Formula; Space group; System; Method; Remark; Result
Sr2VO(PO4)2; Cc; (10-1) surface; ML-r²SCAN+U; -; surface energy γ 0.80 J/m²
Ba2CdGe3N6 (100) surface; Pna2_1; -; ML-r2SCAN meta-GGA; -; VBM depth below vacuum 3.80 eV
4H SiC(0001)A/Pnma CaZrO3(001); -; -; ML-r²SCAN+rVV10; this method failed a lab check; work per unit area to separate the interface into two free surfaces 3.09 J/m²
Pbam PbZrO3(011)/I-42d CuInTe2(103); -; -; ML-r²SCAN+rVV10; this method failed a lab check; work per unit area to separate the interface into two free surfaces 0.75 J/m²
Cu(Sn) alloy at 400 K; -; -; ML-r2SCAN meta-GGA; -; grain boundary segregation free energy -0.63 eV
Ni4SrO (110) surface; P4/nmm; -; ML-r2SCAN meta-GGA; -; surface energy γ 1.24 J/m²
Ba4Zr3SnO12; P-1; antimony at the tin position (SbSn), growth conditions most conducive to defect formation; ML-r²SCAN with HSE06 band edges; further charges may be stable; midgap formation energy -0.64 eV
C16H15NO3; P-1; -; ML-r²SCAN+rVV10; -; predicted energy band gap 2.73 eV
a-Si0.81Nb0.19O2.1; -; -; ML-r²SCAN+rVV10; a learned potential made the glass; mass per unit volume 2.59 g/cm³
SrCu5Au; Pnma; (101) surface; ML-r²SCAN+rVV10; -; vacuum work function 3.12 eV
Y5Te3; P63/mcm; (10-10) surface; ML-r2SCAN meta-GGA; -; vacuum work function 3.33 eV
GaSbS3; Pnma; -; ML-r²SCAN+rVV10; -; electron effective mass m* 0.53 m₀
Hf6CuP2; P2/m; -; ML-r2SCAN meta-GGA; -; compression modulus 150 GPa
P-31m InSiTe3(0001) on R-3 In6WO12(0001); -; -; ML-r²SCAN+rVV10 with HSE06 band edges; -; hole barrier from InSiTe3 into In6WO12 2.11 eV
KTaO3/Ba0.5Sr0.5TiO3 on Ba0.5Sr0.5TiO3(001); -; -; an ML model of a dielectric-dependent hybrid with spin–orbit coupling; this method failed a lab check; electron barrier from KTaO3 into Ba0.5Sr0.5TiO3 -0.08 eV
HgCu3Te4; P-4m2; Cu and Hg on each other's sites, charge: 0; ML-r²SCAN+rVV10; -; E_f (close antisite pair) 0.07 eV
amorphous Ca41Al29Si30 oxynitride with 44% N; -; -; ML-r2SCAN meta-GGA; a learned potential made the glass; static k value 11.2
Zr2CTe (0001) surface; P6_3/mmc; -; ML-RPBE; -; chlorine adsorption energy calculated with the RPBE functional -2.36 eV
I4/mmm KrF2(101) on Fm-3m BaF2(110); -; -; ML-r²SCAN+rVV10 with HSE06 band edges; -; hole barrier from KrF2 into BaF2 -1.26 eV
Sr3Mg3Ti2H2N6; I-4m2; -; ML-r²SCAN+rVV10; -; hole effective mass 1.76 m₀
ZnBe2Se3; Cc; zinc-on-selenium antisite (ZnSe); ML-r²SCAN with HSE06 band edges; further charges may be stable; trap level Et − Ev (−/0) 2.51 eV
ZrInAl; P-62c; (11-22) surface; an ML model of the study of adsorption in HSE06+D4 (starting from r²SCAN's structures); -; N adsorption energy (HSE06+D4) -1.97 eV
C13H11ClI2O7; P-1; -; ML-r²SCAN+rVV10; -; electron effective mass m* 6.9 m₀
Co(0001) on SrF2(110) (fluorite structure); -; -; ML-r²SCAN+rVV10 with HSE06 band edges; -; electron barrier height 3.85 eV